Properties predicted by machine learning for possibly hypothetical materials.

compound & space group & system & functional & remark & transition level above valence band (+1/0) [eV] \\
\hline
Au$_{2}$NaF$_{7}$ & C2/c & missing fluorine atom & ML-DD-RSH-CAM & further charges may be stable & 3.88 \\
Al$_{2}$CoN$_{3}$ & Cmc2$_{1}$ & interstitial nitrogen & ML-r²SCAN with HSE06 band edges & further charges may be stable & 1.25 \\